V-terminated A15-type V3Si(111) covered by Zn(0001)
functional: ML-r2SCAN+rVV10
remark: this method failed a lab check
interface separation energy: 2.99 J m-2